Approximate values from a learned model for possibly hypothetical materials:

Formula	Space group	Case	Theory	Remark	Result
Ce (001)/HfO2 (−111) (baddeleyite type)	-	-	ML-r2SCAN+rVV10	this method failed a lab check	W_sep 1.8 J m⁻²
rhombohedral Sc2BaS4	R-3c	La_Ba center	ML-r2SCAN with HSE06 band edges	further charges may be stable	(+1/0) defect level above the top of the valence band 2.4 eV